crystal; symmetry; theory; mass-specific isochoric heat capacity at 298 K [J/(g K)]
orthorhombic Ba4B2ON4; Cmce, orthorhombic; ML-r2SCAN; 0.335
HgRe2O8; C2/m; ML-r2SCAN+U+rVV10; 0.290
TmMgB5O10; Ibam; ML-r2SCAN; 0.558
hexagonal W2O3S; P-6m2, hexagonal; ML-r2SCAN+rVV10; 0.251
rhombohedral ScGaTeSe; R3m, rhombohedral; ML-r2SCAN+rVV10; 0.297
monoclinic Mn5Fe9Rh6O15 (manganese iron rhodium oxide); Cm, monoclinic; ML-r2SCAN; 0.448
monoclinic Rb2Cd2Te2S; C2/m, monoclinic; ML-r2SCAN+rVV10; 0.247
triclinic CuB2S4O16; P-1, triclinic; ML-r2SCAN+rVV10; 0.705
Sr4CdO6; R-3c; ML-r2SCAN+U; 0.435
monoclinic Ba2GdBr7 (barium gadolinium bromide); P21/c, monoclinic; ML-r2SCAN+rVV10; 0.248
monoclinic GeSeTe3; P21/m, monoclinic; ML-r2SCAN+rVV10; 0.228
monoclinic Ca2SeO5; C2/c, monoclinic; ML-r2SCAN; 0.622
Ba2NbMoN5; Cmc21; ML-r2SCAN; 0.328
monoclinic Ra9Li12Cr2P9N29; P2/c, monoclinic; ML-r2SCAN; 0.365
Li2ScGaSe4; I-4; ML-r2SCAN+rVV10; 0.416
orthorhombic Li5H7I4Br8; Pmma, orthorhombic; ML-r2SCAN+rVV10; 0.399
tetragonal Cu4RhP (copper rhodium phosphide); P4/mcc, tetragonal; ML-r2SCAN; 0.356
rhombohedral Cs2Ti(BrO3)6; R-3, rhombohedral; ML-r2SCAN; 0.472
triclinic H20C18SN10O8; P1, triclinic; ML-r2SCAN; 1.05
monoclinic Na3Mg2FeO6 (sodium magnesium iron oxide); C2/m, monoclinic; ML-r2SCAN+U; 0.847
monoclinic RbLi4Hf3F17 (rubidium lithium hafnium fluoride); C2/c, monoclinic; ML-r2SCAN; 0.532
monoclinic Ba2NdTaO6 (barium neodymium tantalum oxide); P21/c, monoclinic; ML-r2SCAN; 0.302
orthorhombic sodium stannate; Cmc21, orthorhombic; ML-r2SCAN; 0.578
ZrZn2SnO6; P-3m1; ML-r2SCAN; 0.451
SrSeO4; I41/a; ML-r2SCAN; 0.487
orthorhombic ordered HfGe1.5Si0.5; Pmma, orthorhombic; ML-r2SCAN; 0.231
SrBi2GeO6; C2/c; ML-r2SCAN; 0.298
trigonal Y3Mg4Sc2AgO2; P-3m1, trigonal; ML-r2SCAN; 0.463
Na3MoO3F3; R3; ML-r2SCAN; 0.760
Sr7LaRu7W; P-6m2; ML-r2SCAN; 0.236
monoclinic YMnInO5 (yttrium manganese indium oxide); P21/c, monoclinic; ML-r2SCAN+U; 0.451
monoclinic Ru2O3(OH)2; C2/m, monoclinic; ML-r2SCAN+U+rVV10; 0.495